Machine-learning estimates, not calculations

* film of ruthenium(10-11) on ErMg(100): ML-estimated r2SCAN+rVV10 work of separation (WoS) 3.93 J/m^2
* film of titanium carbide (100) on Sr4As2O(001): ML-estimated r2SCAN+rVV10 (remark: this method failed a lab check: work of separation) work of separation (WoS) 0.7 J/m^2
* film of niobium arsenide (101) on CaTi2O4(010): ML-estimated r2SCAN+rVV10 work of separation (WoS) 2 J/m^2
* film of AlB2-type yttrium disilicide (10-10) on RbDyS2(0001): ML-estimated r2SCAN+rVV10 (remark: this method failed a lab check: work of separation) work of separation (WoS) 0.27 J/m^2
* I4/mmm Ba2ZnN2(110) on P42/mnm GeO2(110): ML-estimated r2SCAN+rVV10 work of separation (WoS) 1.05 J/m^2
* film of technetium(10-10) on Hf3AlN(021): ML-estimated r2SCAN+rVV10 work of separation (WoS) 4.74 J/m^2
* film of SrHg(110) on niobium arsenide (103): ML-estimated r2SCAN+rVV10 work of separation (WoS) 1.57 J/m^2
* film of tantalum monoboride (001) on tin(100): ML-estimated r2SCAN+rVV10 work of separation (WoS) 2.75 J/m^2
* film of cesium bromide (110) on cubic germanium telluride (100): ML-estimated r2SCAN+rVV10 work of separation (WoS) 0.25 J/m^2
* Pm-3m ScPt3(100) on Im-3m Mo(111): ML-estimated r2SCAN+rVV10 work of separation (WoS) 4.51 J/m^2
* film of titanium disilicide (010) (Cmcm) on CuMnAs(001): ML-estimated r2SCAN+rVV10 work of separation (WoS) 3.15 J/m^2
* P6422 TaSi2(0001) on Cmce Ga(111): ML-estimated r2SCAN+rVV10 work of separation (WoS) 2.38 J/m^2
* Pnma NiSi(111) on Fm-3m HfB12(110): ML-estimated r2SCAN+rVV10 work of separation (WoS) 4.02 J/m^2
* film of neodymium metaborate (10-1) on Sr2Sn(001): ML-estimated r2SCAN+rVV10 work of separation (WoS) 0.92 J/m^2
* film of palladium monotelluride (0001) on molybdenum(110): ML-estimated r2SCAN+rVV10 work of separation (WoS) 3.27 J/m^2
* Pm-3m HoHg(111) on Im-3m Nb(110): ML-estimated r2SCAN+rVV10 work of separation (WoS) 2.84 J/m^2
* film of dimolybdenum carbide (101) on scandium vanadate (100): ML-estimated r2SCAN+rVV10 (remark: this method failed a lab check: work of separation) work of separation (WoS) 2 J/m^2
* film of hexagonal cobalt(10-11) on RbLaSe2(10-14): ML-estimated r2SCAN+rVV10 (remark: this method failed a lab check: work of separation) work of separation (WoS) 1.28 J/m^2
* film of tungsten disilicide (101) on nickel disilicide (110): ML-estimated r2SCAN+rVV10 work of separation (WoS) 2.52 J/m^2
* La(111) on V2C(110) (ζ-Fe2N structure): ML-estimated r2SCAN+rVV10 (remark: this method has passed no lab check, and failed one on pairs that react) interfacial cleavage energy 3 J/m^2
* Pm-3m VIr3(110) on R-3m SnSb2Te4(0001): ML-estimated r2SCAN+rVV10 (remark: this method failed a lab check: work of separation) work of separation (WoS) 2.46 J/m^2
* Pm-3m Fe4N(111) on P63/mmc Cd(0001): ML-estimated r2SCAN+rVV10 work of separation (WoS) 2.37 J/m^2
* Pm-3m Na3OCl(100) on Fm-3m BaTe(100): ML-estimated r2SCAN+rVV10 work of separation (WoS) 0.51 J/m^2
* film of YAg(111) on tungsten diboride (0001): ML-estimated r2SCAN+rVV10 work of separation (WoS) 3.17 J/m^2
* film of scandium tantalate (110) on NaInS2(10-14): ML-estimated r2SCAN+rVV10 work of separation (WoS) 0.82 J/m^2
* film of ScAl3C3(10-10) on silicon(111): ML-estimated r2SCAN+rVV10 work of separation (WoS) 1.5 J/m^2
* film of KSmS2(10-14) on neodymium oxytelluride (103): ML-estimated r2SCAN+rVV10 work of separation (WoS) 0.93 J/m^2
* film of erbium(10-10) on scandium monogermanide (001): ML-estimated r2SCAN+rVV10 work of separation (WoS) 2.34 J/m^2
* film of V8N(100) on Sr3Sn2O7(100): ML-estimated r2SCAN+rVV10 (remark: this method failed a lab check: work of separation) work of separation (WoS) 1.6 J/m^2
* film of MgAu(100) on lithium iodide (100): ML-estimated r2SCAN+rVV10 (remark: this method failed a lab check: work of separation) work of separation (WoS) 0.45 J/m^2
* film of Ba2Nb5O9(001) on Ba3TiS5(001): ML-estimated r2SCAN+rVV10 (remark: this method failed a lab check: work of separation) work of separation (WoS) 0.89 J/m^2
* film of cubic germanium telluride (111) on strontium metavanadate (100): ML-estimated r2SCAN+rVV10 work of separation (WoS) 0.38 J/m^2